## strontium aluminum niobate (Fm3̄m), neutral oxygen monovacancy, O-rich
ML-HSE06 results
defect formation energy: 6.54 eV